Machine-learning estimates, not calculations

## zinc-blende GaAs (F-43m), single Ga vacancy adjacent to Na at an interstitial site
ML-predicted HSE06 results
Fermi-level-dependent binding energy at the valence band's top: 0.37 eV

## wurtzite BeO, chlorine interstitial paired with interstitial sodium
ML-HSE06 results
remark: shallow levels aren't counted
+1/0 charge-state transition energy above the VBM: 4.95 eV

## beta-Ga2O3, La replacing a Ga atom paired with interstitial Li
ML-estimated HSE06 results
defect-pair binding energy for La_Ga(0) + Li_i(+1) → La_Ga–Li_i(+1): 0.14 eV

## quartz (SiO2) (P3221), nearest-neighbor pair of Na replacing a Si atom and N in place of one O atom
ML-estimated HSE06 results
reaction energy gain for N_O(0) + Na_Si(+1) → N_O–Na_Si(+1): 3.99 eV

## tetragonal SrTiO3, one La atom in place of a host Sr atom and Sn occupying one Ti site side by side
estimated HSE06 results
E_B (neutral): -0.18 eV

## monoclinic ZrO2, nearest-neighbor pair of an O atom at an interstitial site and La at a Zr site
estimated HSE06 results
stabilization energy of the pair in La_Zr(-1) + O_i(-2) → La_Zr–O_i(-3): 0.16 eV

## alpha-Al2O3 (R-3c), copper atom at an interstitial site beside substitutional fluorine on the oxygen sublattice
ML-HSE06 results
neutral complex dissociation energy: 3.06 eV

## zinc-blende AlAs, N on As's site next to Ta on Al's site
ML-HSE06 results
binding energy with the Fermi level at the valence band's top: -0.02 eV

## garnet Y3Al5O12, interstitial Co atom carrying total charge +2
ML-predicted HSE06 results
migration energy: 0.61 eV

## HfO2 (Pca21), one Ni atom in an interstitial position directly beside N substituting for O
ML-HSE06 results
defect-pair binding energy for N_O(+3) + Ni_i(+2) → N_O–Ni_i(+5): -0.5 eV

## rhombohedral LaAlO3, Mg_La-Si_Al complex
ML-predicted HSE06 results
fixed-charge binding energy (q = +2): 0.05 eV

## zinc-blende GaP, Si_Ga-Li_i pair
surrogate HSE06 results
neutral complex dissociation energy: -0.18 eV

## wurtzite AlN, 0 state of the Ta interstitial
ML-r2SCAN results
rate-limiting migration barrier: 1.87 eV

## bulk 2H-MoS2, substitutional Nb on the Mo site paired with Li on the Mo sublattice at nearest-neighbour distance
surrogate HSE06 results
binding energy when E_F lies at mid-gap: -0.29 eV

## Si, Si self-interstitial next to vanadium in an interstitial position
ML-HSE06 results
association energy for neutral defects (energy cost of separating the pair): 2.46 eV

## β-Si3N4 (P63/m), 1NN complex of the N vacancy with Na on the Si sublattice
ML-predicted HSE06 results
remark: shallow levels aren't counted
energy of the -2/-4 transition above the valence band top: 5.1 eV

## HfZrO4 (Pc), nearest-neighbor pair of a Li atom at an interstitial site and W on the Hf site, an ordered alloy
surrogate HSE06 results
binding energy (attraction positive) for W_Hf(+1) + Li_i(+1) → W_Hf–Li_i(+2): 0.08 eV

## bulk 2H-WSe2, single Nb atom replacing W as a nearest neighbour of As substituting for Se
surrogate HSE06 results
complex binding energy for total charge -1: -0.11 eV

## crystalline InGaZnO4, with Ga and Zn ordered in rows, B-on-Ga substitution as a nearest neighbour of one Fe atom in place of a host Zn atom
surrogate HSE06 results
stabilization energy of the pair in B_Ga(0) + Fe_Zn(0) → B_Ga–Fe_Zn(0): 0.15 eV

## alpha-CaF2, nearest-neighbour configuration of Ga at a site normally held by Ca and Re on the Ca sublattice
ML-estimated HSE06 results
remark: shallow levels aren't counted
depth of the +1/0 level below the CBM: 2.84 eV

## anatase TiO2, As_Ti-Ti_i complex
estimated HSE06 results
remark: shallow levels aren't counted
+3/+2 thermodynamic level (from VBM): 3.01 eV

## α-GaN, B_Ga-Ni_Ga complex
ML-predicted HSE06 results
remark: shallow levels aren't counted
ε(+1/0) referenced to the valence band edge: 0.29 eV

## hafnon, HfSiO4, single O vacancy directly beside the W-on-Si substitution
surrogate HSE06 results
remark: shallow levels aren't counted
ε(-3/-4) above the valence band maximum: 6.98 eV

## wurtzite ZnO, interstitial cobalt beside substitutional gallium on the zinc sublattice
surrogate HSE06 results
remark: shallow levels aren't counted
+3/+2 ionization level above the VBM: 0.74 eV

## hexagonal La2O3, C_O-Mn_i complex
surrogate HSE06 results
binding energy (positive if they attract) (C_O(-1) + Mn_i(+1) → C_O–Mn_i(0)): 1.54 eV

## rutile SnO2 (P42/mnm), Ag on Sn's site next to Ca on Sn's site
ML-predicted HSE06 results
association energy for Ag_Sn(-1) + Ca_Sn(-1) → Ag_Sn–Ca_Sn(-2): 0.71 eV

## h-BN (P63/mmc), Ga on B's site next to O on N's site
ML-predicted HSE06 results
binding energy for Ga_B(-1) + O_N(0) → Ga_B–O_N(-1): 3.86 eV

## orthorhombic Si2N2O, Ta-on-Si substitution next to interstitial C
surrogate HSE06 results
remark: shallow levels aren't counted
ε(-2/-3) referenced to the valence band edge: 6.22 eV

## quartz-type GeO2, Cl at an interstitial site in the first coordination shell of a single P atom replacing Ge
surrogate HSE06 results
binding energy associated with P_Ge(+1) + Cl_i(+1) → P_Ge–Cl_i(+2): -0.58 eV

## zircon, ZrSiO4, nearest-neighbour pair of interstitial Na and the Sb-on-Zr substitution
surrogate HSE06 results
binding energy with the Fermi level at mid-gap: -0.27 eV

## diamond-cubic Ge (Fd-3m), Bi-on-Ge substitution in the first coordination shell of Sr at a site normally held by Ge
ML-estimated HSE06 results
remark: shallow levels aren't counted
energy of the 0/-1 transition above the valence band top: 0.29 eV

## cuprite (Cu2O), La occupying one Cu site with Sb occupying one Cu site as its nearest neighbour
ML-HSE06 results
complex binding energy with E_F at mid-gap: -0.01 eV